Estimates, from a fitted model

Te0.97O0.03I (room temperature) — ML-estimated fundamental band gap: 1.27 eV
Ca3O0.02N1.98 (Ia-3) (room temperature) — ML-estimated fundamental band gap: 1.56 eV
KCs$_{2}$AsOF$_{6}$ (room temperature) — ML-estimated atomic volume: 19.43 Å³
YbZn$_{2}$F$_{0.2}$Sb$_{1.8}$ (room temperature) — ML-estimated phononic thermal conductivity: 1.8 W/(m K)
Cd$_{0.06}$Hg$_{0.94}$Se (room temperature) — ML-estimated melting point T_m: 880 kelvin
As$_{2}$MoS (room temperature) — ML-estimated enthalpy of formation ΔH_f: -0.53 eV/at.
ScGe$_{4}$ (room temperature) — ML-estimated volume resistivity: 23 μΩ cm
MnLu (room temperature) — ML-estimated atomic volume: 21.1 Å³